ZrGeTe$_{4}$(010) (Cmc2$_{1}$)/CuGaS$_{2}$(101) (I-42d) interface, coincidence cell 2; ML-r2SCAN+rVV10 with HSE06 band edges; valence offset (film less substrate): 0.7 eV
rhombohedral TaCdBaF (0001) [R-3m]; ML-r2SCAN; surface energy: 0.4 J/m2
monoclinic Pt$_{3}$Ni$_{2}$Nb$_{2}$Ta$_{2}$ [Cm]; ML-r2SCAN; predicted band gap: 0.0 eV
W10Tc3Zn [R3c]; ML-r2SCAN; bulk modulus: 303 GPa
orthorhombic Pt$_{2}$PdSr [Cmcm]; ML-r2SCAN; mean linear thermal expansion at 300 K: 12 ppm/K
BeO(11−20) (wurtzite structure)/Ru(0001) interface; ML-r2SCAN+rVV10 (remark: this method failed a lab check); work of separation: 0.9 J/m²
tetragonal RuMgF$_{6}$ [P4$_{2}$cm]; ML-r2SCAN+U; electron effective mass: 28 m_e
rhombohedral AlTi$_{2}$Si [R3m]; ML-r2SCAN; predicted band gap: 0.0 eV
orthorhombic Sr$_{3}$Ge$_{4}$Te (100) [Pnma]; ML-r2SCAN; ionization potential: 3.6 eV
I4/mmm MoSi2(001) on P63/mmc BaAgSb(0001); ML-r2SCAN+rVV10 with HSE06 band edges (remark: this method failed a lab check); electron barrier: 0.9 eV
a-SiO$_{2}$ with a largely disordered BaTi metal gate; ML-r2SCAN (remark: a learned potential made the glass); unrelaxed work of separation: 3.1 J/m²
amorphous P20Ge17Te63; ML-r2SCAN with HSE06's shift (remark: a learned potential made the glass; this method failed a lab check); predicted Tauc gap: 0.5 eV